These calculated values have been blurred a little, so none is exact.

The approximate r2SCAN+rVV10 functional places the separation work for the Cu3Au(111)–4H-structured SiC(10−10) interface (remark: this method failed its lab check) at about 2.9 J m-2.
Entry for a Ca_Al-H_i pair in AlN: approximate PBE0 E(+1/0) - E_VBM = 0.97 eV.
For vanadium hopping between interstitial positions in BeO (P63mc, wurtzite, +2 charge state, unpaired electrons: 3), we find the approximate HSE 2D migration barrier in the (0 0 1) plane to be about 1.68 eV.
The predicted conduction band step from CuAlSe2 to YScO3 for the YScO3(100) [Pnma]/CuAlSe2(110) [I-42d] interface, using approximate r2SCAN+rVV10 with HSE06 band edges, is about 1.89 eV.
When Pt on Si's site next to S on Si's site in diamond cubic Si (Fd-3m) is treated with approximate HSE, the complex binding energy (> 0 is attractive) for neutral defects is 1.8 eV.
For the ideal work of separation (W_sep) for Pm-3n Nb3Sn(111) on P42/mnm TaO2(100), the approximate r2SCAN+rVV10 value is about 2.06 J m-2.
Turning to Ca migration by the vacancy mechanism in ZnTe (F-43m, zinc-blende, on Zn's site, paired with a vacancy of Zn, charge -2), the approximate r²SCAN energy barrier for three-dimensional migration amounts to 1.4 eV.
For Pb in place of Ge or Si at the interface of Si on Si0.75Ge0.25(001) (1.66×10¹⁴ per cm²) (remark: the alloy is an ordered stand-in), the impurity energy at the interface relative to the Si interior at the approximate r²SCAN level of theory is about 0.0 eV.
Checked the approximate r²SCAN impurity energy at the interface relative to the Ge interior for F (interstitial) at the boundary between the GaAs layer and the underlying Ge(001) (1.55 × 10¹⁴ atoms per square centimeter) and got -0.43 eV.
Note on tin in tantalum at 400 K: Gibbs energy of GB segregation with approximate r²SCAN is about -0.44 eV.
If approximate HSE is used for the interface of GaAs on Ge(001), the resulting conduction band step from Ge to GaAs is -0.18 eV.
Checked the approximate r²SCAN Gibbs energy of GB segregation for silicon in aluminum at 650 K and got 0.17 eV.
Approximate r²SCAN | Al migration by the vacancy mechanism in Rh (Fm-3m, fcc, on Rh's site, paired with a vacancy of Rh) | vacancy formation energy E_f | 2.1 eV
In approximate r2SCAN+rVV10, the ideal work of separation (W_sep) associated with Fe3Si(110) [Fm-3m] grown on Co3O4(110) [Fd-3m] (remark: this method failed a lab check: work of separation) is about 2.7 J m-2.
The approximate HSE06 with spin–orbit coupling prediction for the conduction band step from Si0.34375Ge0.65625 to Si0.90625Sn0.09375 of the interface of Si1−xGex (x = 0.65625) with Si1−xSnx (x = 0.09375), coherently strained to (001)-oriented Ge is -0.27 eV.
Density functional theory with approximate r2SCAN+rVV10 puts the ideal work of separation (W_sep) for P63/mmc Ti2AlN(0001) on P4/mmm SrNb4O6(001) at about 2.5 J m-2.
The value we adopt for the approximate r²SCAN energy of the highest saddle point for an impurity jump of vacancy-mediated Li diffusion on the Zn sublattice in ZnSe (-3 charge state) (remark: The guest and the vacancy have formal charges of one sign, so they may repel, and be kept together only by the definition) is 0.36 eV.
In the case of a Sb_Si-v_Ge pair in zincblende Si0.5Ge0.5 (ordered alloy) (remark: Sb_Si–v_Ge(0) can rearrange into a lower defect; Sb_Si–v_Ge can rearrange into a lower defect; v_Ge(0) can rearrange into a lower defect), the complex binding energy (> 0 is attractive) for neutral defects from approximate HSE is 1.77 eV.
